Surrogate-model predictions (not calculations)

ML-r2SCAN run on Fe6HF (I4/mmm) finished: states at Fermi level = 0.49 per eV per atom
ML-r2SCAN run on CaCu₆Y (P2₁/m) finished: states at Fermi level = 0.46 per eV per atom